Read every value below as a machine-learned estimate of what the stated method would give, not as a calculation or measurement. Some random noise has been added.

When Sr(111) deposited over 0.71 ML of fluorine on C-terminated WC(0001) (tungsten carbide structure) (remark: not checked against measurements) is treated with ML-predicted r2SCAN meta-GGA, the interfacial work of separation is 3.6 J m⁻².
For the incremental binding energy (separate cluster and interstitial minus the combined complex, all neutral) for a single chromium interstitial added to a cluster of three Te substituted next to a vacancy in diamond cubic Si (Fd-3m), the ML-predicted HSE06 hybrid DFT value is 1.4 eV.
The ML-predicted HSE06 hybrid DFT prediction for the E$_{bind}$ for neutral defects (positive means attraction) of the Zn$_{Si}$–S$_{Si}$ center in Si is 2.72 eV.
With exchange and correlation described by ML-predicted r²SCAN+rVV10, the relaxed separation energy per unit area for CuAu(101) bonded to TiSi(210) (FeB structure) with a sheet density of 5.5e14 chlorine atoms per cm² in between (remark: this method has passed no lab check, and failed one on pairs that react) is 0.6 J m⁻².
For the segregation energy (minimum dopant energy over interface sites minus its energy within the semiconductor) for indium on a host lattice site at the boundary between Si(110) and a film of WNi₄ (remark: an idealized interface), the ML-predicted r2SCAN meta-GGA value is -0.8 eV.
According to ML-predicted HSE06 hybrid DFT, the binding energy Eb (neutral pair from neutral constituents, > 0 is attractive) for substitutional Ge next to substitutional Sb in silicon equals about 0.3 eV.
For a system consisting of the Re-Mn pair (Re_Si–Mn_i) in zinc-blende SiGe (F-43m, ordered mixed crystal), the ML-predicted HSE06 hybrid DFT binding energy (positive if they attract) (between neutral defects) is about 2.1 eV.
Next is the defect in Ge made by adding one oxygen atom in an interstitial position to the vacancy-centred Sn2V cluster, where ML-predicted HSE06 hybrid DFT puts the capture energy (drop in energy on adding one neutral interstitial to the neutral cluster) at 1.4 eV.
We consider a layer of Ru(0001) on a substrate of RuO₂(110) (rutile structure) with 1.2e15 atoms/cm² of hydrogen sandwiched between them (remark: this method has passed no lab check, and failed one on pairs that react), for which the ML-predicted r²SCAN+rVV10 separation energy per unit area (after relaxation, impurity kept on the side that minimizes the energy) is about 1.42 J m⁻².
Q: What is the ML-predicted r²SCAN+rVV10 work of adhesion (energy per area to part the interface into relaxed surfaces, leaving the impurity where the energy is lower) for WC-terminated W₂C(110) (ζ-Fe2N structure) coated with Ti(0001), with a sheet density of 8.8e14 sulfur atoms per cm² at the boundary (remark: this method has passed no lab check, and failed one on pairs that react)? A: 3.2 J m⁻².
Within ML-predicted r2SCAN meta-GGA, the segregation energy (negative when the best interface site is more stable than a site inside the semiconductor) for a single indium atom replacing Ge at the junction of Mo₃Ge (A15) and Ge(111) (remark: an idealized interface) comes to -0.6 eV.
ML-predicted r2SCAN meta-GGA puts the relaxed work of separation for Pd(001)/Sr-terminated SrSnO₃(010) (orthorhombic perovskite structure) with an amount of nitrogen equivalent to 0.78 ML between film and substrate (remark: not checked against measurements) at 0.2 J m⁻².
Modelling a cluster of one Bi substituted next to a vacancy in Si-I after capturing an extra platinum atom between lattice sites (remark: all defects neutral) with ML-predicted HSE06 hybrid DFT, one finds that the stepwise interstitial binding energy is about 3.32 eV.
For a system consisting of the Bi(0001)/NiSi(210) (MnP structure) junction incorporating 6.4e14 fluorine atoms per square centimetre (remark: not checked against measurements), the ML-predicted r2SCAN meta-GGA impurity-modified work of separation is 0.0 J m⁻².
